glassy tellurium-selenium (32 at.% Te and 68 at.% Se) | ML-r2SCAN+rVV10 (remark: a learned potential made the glass) | mass density: 4.84 g cm⁻³
amorphous Sb41Ge12Se38Te9 | ML-r2SCAN+rVV10 (remark: a learned potential made the glass) | mass density: 5.38 g cm⁻³
glassy indium-arsenic-tellurium (24 at.% In, 29 at.% As and 47 at.% Te) | ML-r2SCAN+rVV10 (remark: a learned potential made the glass) | mass density: 5.57 g cm⁻³
glassy silver-germanium-silicon (36 at.% Ag, 23 at.% Ge and 41 at.% Si) | ML-r2SCAN+rVV10 (remark: a learned potential made the glass) | mass density: 6.07 g cm⁻³
amorphous Si66Y18La12Ni4 oxide | ML-r2SCAN+rVV10 (remark: a learned potential made the glass) | mass density: 3.53 g cm⁻³
glassy Nb$_{25.1}$Ga$_{3.3}$Y$_{1.5}$O$_{70.1}$ | ML-r2SCAN+rVV10 (remark: a learned potential made the glass) | mass density: 4.29 g cm⁻³
amorphous Ag4Se96 | ML-r2SCAN+rVV10 (remark: a learned potential made the glass) | mass density: 4.45 g cm⁻³
glassy hafnium-silicon-oxygen (23 at.% Hf, 13 at.% Si and 64 at.% O) | ML-DFT-r2SCAN (remark: a learned potential made the glass) | mass density: 7.07 g cm⁻³
glassy Na$_{23.5}$Zn$_{20.3}$La$_{9.6}$O$_{46.5}$ | ML-r2SCAN+rVV10 (remark: a learned potential made the glass) | mass density: 4.67 g cm⁻³
melt-quenched amorphous iron-silicon-boron (70 at.% Fe, 14 at.% Si and 16 at.% B) | ML-DFT-r2SCAN (remark: a learned potential made the glass) | mass density: 6.91 g cm⁻³
amorphous Ta48W28Ag24 oxide | ML-r2SCAN+rVV10 (remark: a learned potential made the glass) | mass density: 7.16 g cm⁻³
amorphous La87Se13 oxide | ML-r2SCAN+rVV10 (remark: a learned potential made the glass) | mass density: 6.06 g cm⁻³
glassy indium-sulfur (35 at.% In and 65 at.% S) | ML-r2SCAN+rVV10 (remark: a learned potential made the glass) | mass density: 4.26 g cm⁻³
amorphous Hf56Ta44 oxide | ML-r2SCAN+rVV10 (remark: a learned potential made the glass) | mass density: 8.71 g cm⁻³
glassy zirconium-silicon-selenium (13 at.% Zr, 38 at.% Si and 49 at.% Se) | ML-r2SCAN+rVV10 (remark: a learned potential made the glass) | mass density: 3.69 g cm⁻³
melt-quenched amorphous iridium-cobalt-boron (55 at.% Ir, 37 at.% Co and 8 at.% B) | ML-DFT-r2SCAN (remark: a learned potential made the glass) | mass density: 15.06 g cm⁻³
glassy tin-antimony-tellurium (14 at.% Sn, 15 at.% Sb and 71 at.% Te) | ML-r2SCAN+rVV10 (remark: a learned potential made the glass) | mass density: 5.96 g cm⁻³
glassy In$_{29}$Zn$_{10}$Si$_{2.5}$O$_{58.5}$ | ML-r2SCAN+rVV10 (remark: a learned potential made the glass) | mass density: 6.39 g cm⁻³
melt-quenched amorphous tungsten-molybdenum-aluminum (61 at.% W, 27 at.% Mo and 12 at.% Al) | ML-DFT-r2SCAN (remark: a learned potential made the glass) | mass density: 14.68 g cm⁻³
glassy silicon-antimony-tellurium (50 at.% Si, 7 at.% Sb and 43 at.% Te) | ML-r2SCAN+rVV10 (remark: a learned potential made the glass) | mass density: 4.20 g cm⁻³
glassy B$_{17.6}$Si$_{10.2}$Na$_{9.4}$Hf$_{3.7}$O$_{59}$ | ML-r2SCAN+rVV10 (remark: a learned potential made the glass) | mass density: 2.84 g cm⁻³
glassy tin-lutetium-arsenic (31 at.% Sn, 26 at.% Lu and 43 at.% As) | ML-r2SCAN+rVV10 (remark: a learned potential made the glass) | mass density: 7.78 g cm⁻³
glassy Si$_{21.9}$Y$_{10.2}$B$_{5.3}$Al$_{3.2}$O$_{34.4}$N$_{24.9}$ | ML-r2SCAN+rVV10 (remark: a learned potential made the glass) | mass density: 3.42 g cm⁻³
glassy Si$_{29.8}$Sr$_{7.6}$Zr$_{4.6}$O$_{21.5}$N$_{36.6}$ | ML-r2SCAN+rVV10 (remark: a learned potential made the glass) | mass density: 3.54 g cm⁻³